| crystal | symmetry | theory | surface energy [J/m²] |
|---|---|---|---|
| F5PdTi4(100) surface | P4/m | ML-r²SCAN | 0.5 |
| H2Sr(211) surface | Fm-3m | ML-r²SCAN | 0.6 |
| RhTa(0001) surface | R-3m | ML-r²SCAN | 2.3 |
| Mg3P15Sr2Tl3Zn(102) surface | Pm | ML-r²SCAN | 0.5 |